{"formula": "Fe2P-type Pd2Si(0001) covered by TiN(001)", "xc": "ML-r2SCAN+rVV10", "remark": "this method failed a lab check", "metal–substrate work of adhesion W_a (not exceeding 2σ_metal) [J/m²]": 1.78}
{"formula": "K2Ce(NO3)6", "sg": "P2_1/c, monoclinic", "xc": "ML-r2SCAN meta-GGA", "E(VB) − E(VB−1) [eV]": 0.000}
{"formula": "HgZnS2", "sg": "I-42d, tetragonal", "xc": "ML-r2SCAN meta-GGA", "double refraction": 0.033}
{"formula": "Y2In5Ni10", "sg": "C2/m, monoclinic", "xc": "ML-r2SCAN meta-GGA", "θ_D [K]": 305}